Rough figures, taken from calculations and perturbed at random.

[approximate DFT (r2SCAN)] The activation energy for diffusion for diffusion of Mo-site Si via Mo vacancies in bcc molybdenum is 3.60 eV.
For reference, the approximate DFT (r2SCAN) activation energy for diffusion for diffusion of Ru-site vanadium via Ru vacancies in hcp ruthenium is about 4.81 eV.
Our approximate DFT (r2SCAN) estimate of the activation energy for diffusion for diffusion of Ta-site Ti via Ta vacancies in bcc tantalum is 3.54 eV.
Next is diffusion of Pt-site Ag via Pt vacancies in fcc platinum, where approximate DFT (r2SCAN) puts the activation energy for diffusion at 1.52 eV.
The predicted activation energy for diffusion for diffusion of Ta-site Al via Ta vacancies in bcc tantalum, using approximate DFT (r2SCAN), is about 4.03 eV.
